A fitted model's guesses for materials that may not exist (not first-principles results):

Calculations on Zr4Ru2PTe (space group P-6m2) with ML-DFT-r2SCAN yield a reflectance at 450 nm of 51.1 %.
With ML-DFT-r2SCAN, we obtain for Pd1 Si1 V6 (space group Pm3̄) a reflectance at 450 nm of 60.5 %.
With ML-DFT-r2SCAN, we obtain for Au5 Cu1 Sn4 Sr1 Y6 (space group Cmmm) a reflectance at 450 nm of 48.0 %.
Calculations on Bi2 Fe1 Se6 (space group C2/m) with ML-r2SCAN+rVV10 yield a reflectance at 450 nm of 43.7 %.
Calculations on Pt5ZnAl2 (space group Pbam) with ML-DFT-r2SCAN yield a reflectance at 450 nm of 60.5 %.
With ML-DFT-r2SCAN, we obtain for Al2 C1 Nb6 (space group Fm3̄m) a reflectance at 450 nm of 53.2 %.
With ML-DFT-r2SCAN, we obtain for AgZn2 (space group P3m1) a reflectance at 450 nm of 71.0 %.
With ML-DFT-r2SCAN, we obtain for Ba1 Cu1 P2 Pt1 (space group I4̄m2) a reflectance at 450 nm of 36.3 %.
Calculations on Li2RhH3 (space group Cmmm) with ML-DFT-r2SCAN yield a reflectance at 450 nm of 33.4 %.
With ML-DFT-r2SCAN, we obtain for Li1 N3 Pu2 (space group Immm) a reflectance at 450 nm of 25.9 %.
Calculations on MgBa2Pd2 (space group C2/c) with ML-DFT-r2SCAN yield a reflectance at 450 nm of 41.4 %.
Calculations on Nb4 Te1 Ti4 (space group I4/mmm) with ML-DFT-r2SCAN yield a reflectance at 450 nm of 53.0 %.
Calculations on Ca7 In14 Lu1 Mg7 Zn8 (space group I4mm) with ML-DFT-r2SCAN yield a reflectance at 450 nm of 66.2 %.
Calculations on Mn2 N1 Si1 Zn1 (space group P4/mmm) with ML-DFT-r2SCAN yield a reflectance at 450 nm of 47.0 %.
Calculations on Al3 Au1 Cu1 Hf3 Pd1 (space group P6̄) with ML-DFT-r2SCAN yield a reflectance at 450 nm of 51.3 %.
With ML-DFT-r2SCAN, we obtain for LaRhPdGe2 (space group P4/nmm) a reflectance at 450 nm of 41.7 %.
With ML-DFT-r2SCAN, we obtain for B14 Ir14 La10 Ru7 Zn2 (space group Amm2) a reflectance at 450 nm of 47.3 %.
With ML-DFT-r2SCAN, we obtain for NiSiSb (space group P21/c) a reflectance at 450 nm of 60.7 %.
Calculations on Ga3 Ni4 Ta2 (space group P6̄m2) with ML-DFT-r2SCAN yield a reflectance at 450 nm of 50.4 %.
Calculations on Ge12 Hf1 Mg16 Sc1 (space group R3) with ML-DFT-r2SCAN yield a reflectance at 450 nm of 53.1 %.
With ML-DFT-r2SCAN, we obtain for Al1 Ba1 Bi4 In2 (space group P2₁) a reflectance at 450 nm of 57.8 %.
Calculations on C1 La2 S1 (space group R3̄m) with ML-r2SCAN+rVV10 yield a reflectance at 450 nm of 25.4 %.
Calculations on Sc3 Si1 (space group Imm2) with ML-DFT-r2SCAN yield a reflectance at 450 nm of 46.9 %.
Calculations on MnFeCu2Se8 (space group C2/m) with ML-DFT-r2SCAN yield a reflectance at 450 nm of 47.4 %.
With ML-DFT-r2SCAN, we obtain for Bi1 Ca2 Ge3 Zn4 (space group P4̄m2) a reflectance at 450 nm of 57.2 %.
Calculations on B3 Ru2 Zr1 (space group Cmcm) with ML-DFT-r2SCAN yield a reflectance at 450 nm of 51.1 %.
Calculations on Mo1 Ta1 Zr2 (space group P4mm) with ML-DFT-r2SCAN yield a reflectance at 450 nm of 53.3 %.
With ML-DFT-r2SCAN, we obtain for Cu6 Pd1 Zn1 (space group P4/mmm) a reflectance at 450 nm of 57.8 %.
With ML-DFT-r2SCAN, we obtain for Au2 Ca4 Pd1 (space group R3̄m) a reflectance at 450 nm of 47.1 %.
With ML-DFT-r2SCAN, we obtain for Sr10Sn3Pd3O2 (space group P63/mcm) a reflectance at 450 nm of 38.5 %.
Calculations on Al2 Ge1 In2 Sb4 Zn4 (space group P2₁/c) with ML-DFT-r2SCAN yield a reflectance at 450 nm of 60.8 %.
Calculations on Ti3Zn2 (space group I4/mmm) with ML-DFT-r2SCAN yield a reflectance at 450 nm of 52.1 %.